Machine-learning estimates, not calculations

F on C's site next to O on C's site in 4H-SiC was studied in surrogate HSE06 (remark: shallow levels aren't counted), where its +5/+3 level, VBM-referenced equals 0.17 eV.
Within ML-HSE06, a vacancy of Zn next to interstitial O in InGaZnO4 (space group P2/m) (an ordered alloy) (remark: shallow levels aren't counted) is found to have a transition level for 0/-1 relative to the VBM of 1.58 eV.
Mg on the Hf sublattice next to one Fe atom in place of a host Hf atom in monoclinic HfO2 was studied in ML-HSE06, where its binding energy (positive if they attract) (Fe_Hf(0) + Mg_Hf(0) → Fe_Hf–Mg_Hf(0)) equals 0.7 eV.
Within surrogate HSE06, La on Ga's site next to a vacancy of Ga in hexagonal GaN is found to have a E_B (neutral) of 1.31 eV.
Within estimated HSE06, S on the O site paired with a missing O atom in rock-salt MgO (remark: shallow levels aren't counted) is found to have a charge transition level (+2/+1) below the conduction band minimum of 3.65 eV.
Y substituting C and migrating via a C vacancy [-1] in C (space group Fd-3m) (diamond-cubic) was studied in estimated r2SCAN, where its hopping barrier for long-range diffusion equals 9.02 eV.
Within ML-predicted HSE06, a complex of Al on the Ca site and a Ca vacancy in fluorite CaF2 (remark: shallow levels aren't counted) is found to have a depth of the -1/-3 level below the CBM of 0.19 eV.
Within ML-predicted HSE06, the first-neighbour pair formed by Ag occupying one Si site and a single Mg atom replacing Si in low quartz (SiO2) is found to have a pair binding energy (Ag_Si(0) + Mg_Si(+1) → Ag_Si–Mg_Si(+1)) of 2.7 eV.
The nearest-neighbour pair of one Re atom in place of a host Si atom and one F atom in an interstitial position in sinoite (Si2N2O) was studied in ML-HSE06, where its binding energy (positive if they attract) (Re_Si(0) + F_i(-1) → Re_Si–F_i(-1)) equals 0.94 eV.
Within surrogate HSE06, the first-neighbour pair formed by O occupying one Ge site and an interstitial F atom in diamond-cubic Ge (space group Fd-3m) is found to have a binding energy (attraction positive) for O_Ge(+2) + F_i(-1) → O_Ge–F_i(+1) of 1.82 eV.
Vacancy-mediated Pd_Si (V_Si partner) in the 0 charge state in Si (diamond-cubic) was studied in ML-r2SCAN, where its migration enthalpy equals 1.2 eV.
Within ML-predicted HSE06, S_i carrying total charge +2 in ZrSiO4 (zircon-type) is found to have a migration barrier of 1.42 eV.
Within estimated HSE06, a nearest-neighbor pair of nitrogen substituting for oxygen and chlorine at an oxygen site in HfSiO4 (space group I41/amd) (remark: shallow levels aren't counted) is found to have a 0/-2 ionization level above the VBM of 6.42 eV.
The Ca_Al-K_Al complex in wurtzite AlN was studied in estimated HSE06, where its binding energy (positive if they attract) (Ca_Al(0) + K_Al(+1) → Ca_Al–K_Al(+1)) equals 0.87 eV.
Within estimated HSE06, substitutional Zr on the B site in the first coordination shell of the Nb-on-B substitution in BN (space group F-43m) is found to have a E_B (neutral) of 1.66 eV.
Interstitially diffusing Al with charge -1 in ZnS (space group F-43m) (zinc-blende) was studied in estimated HSE06, where its hopping barrier for long-range diffusion equals 1.02 eV.
S on O's site next to Y on Al's site in α-Al2O3 (space group R-3c) was studied in ML-predicted HSE06, where its binding energy (Fermi level at the conduction band's bottom) equals 0.15 eV.
Within estimated HSE06, the nearest-neighbour configuration of K substituting for Zn and a single P atom replacing Zn in wurtzite ZnO is found to have a binding energy (positive if they attract) (K_Zn(-1) + P_Zn(+3) → K_Zn–P_Zn(+2)) of 1.7 eV.
The nearest-neighbour pair of the O monovacancy and substitutional Ta on the La site in hexagonal La2O3 was studied in estimated HSE06, where its defect-pair binding energy for Ta_La(-2) + v_O(-2) → Ta_La–v_O(-4) equals 0.8 eV.
In on Sc's site next to N on O's site in bixbyite Sc2O3 was studied in surrogate HSE06 (remark: shallow levels aren't counted), where its position of the +2/0 level above the VBM equals 1.87 eV.
Interstitial Br, q = +1 in zinc-blende CdTe was studied in estimated r2SCAN, where its kinetic barrier to long-range diffusion equals 0.58 eV.
Within ML-estimated r2SCAN, the Nb_Ag-V_Ag pair in Ag (space group Fm-3m) (fcc) is found to have a migration enthalpy of 0.66 eV.
Within ML-HSE06, Sn on Zn's site next to Ta on Zn's site in zinc-blende ZnSe is found to have a binding energy of the +1 complex of 0.3 eV.
One S atom in place of a host O atom in the first coordination shell of Mn at an interstitial site in bixbyite In2O3 was studied in estimated HSE06, where its binding energy (positive if they attract) (S_O(+2) + Mn_i(+4) → S_O–Mn_i(+6)) equals -1.82 eV.
A single Te atom replacing O next to interstitial Cr in HfZrO4 (space group Pc) (an ordered alloy) was studied in ML-HSE06 (remark: shallow levels aren't counted), where its transition level above valence band (0/-1) equals 4.87 eV.
Within ML-predicted HSE06, a C interstitial beside a C atom occupying a N site in β-Si3N4 is found to have a binding energy (positive if they attract) (between neutral defects) of 2.74 eV.
Substitutional Cl on the O site next to Na occupying one Ge site in quartz-type GeO2 was studied in ML-predicted HSE06, where its complex binding energy, Cl_O(+1) + Na_Ge(-3) → Cl_O–Na_Ge(-2) equals 3.13 eV.
Within estimated r2SCAN, B hopping via vacancies in ZnTe (space group F-43m) (zinc-blende, on Zn's site, paired with a vacancy of Zn, charge -1) is found to have a migration enthalpy of 1.88 eV.
The nearest-neighbour pair of the Re-on-W substitution and a single S atom replacing Se in bulk 2H-WSe2 was studied in estimated HSE06, where its Fermi-level-dependent binding energy at the valence band's top equals -0.13 eV.
F on O's site next to Sc on Be's site in wurtzite BeO was studied in estimated HSE06, where its defect-pair binding energy for F_O(+1) + Sc_Be(+1) → F_O–Sc_Be(+2) equals -0.69 eV.
Vacancy-mediated O_Cu (V_Cu partner) in Cu (space group Fm-3m) (fcc) was studied in ML-estimated r2SCAN, where its hopping barrier for long-range diffusion equals 0.64 eV.
Within surrogate HSE06, Re atom at an interstitial site [+1] in GaAs (space group F-43m) (zinc-blende) is found to have a long-range migration barrier of 1.34 eV.